Neither calculated nor measured, every value below is a machine-learned model's estimate of what the named method would find. Some random noise has been added.

In ML-estimated r2SCAN, the interfacial work of separation (both surfaces relaxed, impurity retained by the one that binds it more strongly) associated with the interface between Ag(111) and Ti-ended Mn5Si3-type Ti5Si3(0001) containing 10.5 atoms/nm² of Cl (remark: not checked against measurements) is about 0.1 J/m2.
Density functional theory with ML-estimated r2SCAN puts the interface segregation energy for an interface between HfGa3 (relaxed from COD 1522705) and Si(110) containing a single S interstitial (remark: an idealized interface) at -3.0 eV.
For interstitial Cr directly beside Y occupying one Si site in SiGe, we find the ML-estimated HSE06 complex binding energy (sum of the two neutral formation energies minus that of the neutral pair) to be about 1.7 eV.
Method: ML-estimated HSE06; property: neutral binding energy (referenced to the two isolated neutral defects, positive if pairing is favoured); structure: the La-on-Si substitution with a substitutional Br atom as its nearest neighbour in silicon; value: 3.8 eV.
